* Fm3̄m Co₂FeAl(110)/P3₁21 Se(101̄0) Schottky contact: ML-r2SCAN+rVV10 with HSE06 band edges (remark: this method failed a lab check) p-SBH 0.46 eV
* Pmmn Cu3Sn(021) on P42/nmc Zn3P2(100), fit 2: ML-r2SCAN+rVV10 with HSE06 band edges (remark: this method failed a lab check) p-SBH 0.42 eV
* Pm3̄m SrHg(100)/Pm3̄m KPbBr₃(100) Schottky contact: ML-r2SCAN+rVV10 with HSE06 band edges (remark: this method failed a lab check) p-SBH 1.42 eV
* Im3̄m Ta(110)/Cmcm BaCu₄S₃(010) Schottky contact, fit 2: ML-r2SCAN+rVV10 with HSE06 band edges (remark: this method failed a lab check) p-SBH 0.91 eV
* P63/mmc Zn(0001) on Cm ScAl3N4(010) [wurtzite (11-20)]: ML-r2SCAN+rVV10 with HSE06 band edges (remark: this method failed a lab check) p-SBH 2.85 eV
* P4/nmm InBi(001)/Ibam SiSe₂(010) Schottky contact: ML-r2SCAN+rVV10 with HSE06 band edges (remark: this method failed a lab check) p-SBH 1.93 eV
* Fd3̄m LiGa(110)/Pn3̄m Cu₂O(111) Schottky contact: ML-r2SCAN+rVV10 with HSE06 band edges (remark: this method failed a lab check) p-SBH 1.25 eV
* P6/mmm YSi₂(112̄0)/Fm3̄m KBr(100) Schottky contact: ML-r2SCAN+rVV10 with HSE06 band edges (remark: this method failed a lab check) p-SBH 3.68 eV